Task: estimate the ML model of a learned potential result for amorphous As94Ta6 oxide.
Answer: density ρ 3.81 g/cm^3

Q: What does ML-HSE06 give for the (01-12) surface of NiSnO3 (R-3) (from the bulk band edges)?
A: The ionization potential is 7.24 eV.

Task: estimate the ML-HSE06 result for ReMoNdO8 (P21/c).
Answer: optical dielectric constant 3.17

Task: estimate the ML-r2SCAN+rVV10 result for the trigonal SiO2(10-10)/cubic CdF2(110) interface (remark: this method failed a lab check).
Answer: W_sep 2.29 J/m2

Q: What does ML-HSE06 give for Au2KRb3As2 (Pm)?
A: The predicted bandgap is 1.54 eV.

Q: What does an ML model of the study of adsorption in HSE06+D4 (starting from r2SCAN+rVV10's structures) give for the (102) AlZn2AgTe4 surface (I-42m)?
A: The S adsorption energy (HSE06+D4) is 0.12 eV.

Q: What does ML-r2SCAN+rVV10 give for yttrium bismuth lanthanum oxide glass (Bi/(Y+Bi+La) = 0.42, La/(Y+Bi+La) = 0.1) (remark: a learned potential made the glass)?
A: The density ρ is 6.78 g/cm^3.

Task: estimate the ML-r2SCAN result for a neutral Sc vacancy in Sc2CoZn (P4/mmm) (Sc-rich).
Answer: formation energy 2.53 eV

Q: What does ML-r2SCAN with HSE06 band edges give for the VSi2–CdTe(001) interface (remark: this method failed a lab check)?
A: The n-type Schottky barrier is 0.42 eV.

Task: estimate the ML-r2SCAN result for the (111) Si3B4 surface (C2/m).
Answer: WF 4.61 eV

Q: What does ML-r2SCAN+rVV10 with HSE06 band edges give for rhombohedral Sb(0001)/tetragonal Ba3In2O6(001) (remark: this method failed a lab check)?
A: The n-type Schottky barrier is 0.24 eV.

Q: What does ML-r2SCAN+rVV10 give for HfLaSiOx glass (Hf:La:Si = 58:35:7) (remark: a learned potential made the glass)?
A: The modulus of elasticity is 110 GPa.

Q: What does ML-r2SCAN give for silicon strontium oxide glass (Sr/(Si+Sr) = 0.12) (remark: a learned potential made the glass)?
A: The predicted Eg including tail states is 4.45 eV.

Task: estimate the ML-r2SCAN result for SrMgF4 (strontium magnesium fluoride) (I41/a).
Answer: effective mass of a hole (m*h) 12.0 m_e

Task: estimate the ML-r2SCAN+rVV10 result for a film of Tl(0001) on Bi2O3(−101) (bismite type) (remark: this method failed a lab check).
Answer: W_sep 0.43 J/m2

Task: estimate the ML-r2SCAN+U result for Cu2TiO6 (Cm).
Answer: me* 2.36 m_e